Estimates for ideal, clean interfaces

| crystal | theory | remark | work of separation W_sep [J/m^2] |
|---|---|---|---|
| TcP3(100) with a Ti3SiC2(0001) overlayer | surrogate r2SCAN+rVV10 | this method failed a lab check: work of separation | 4.99 |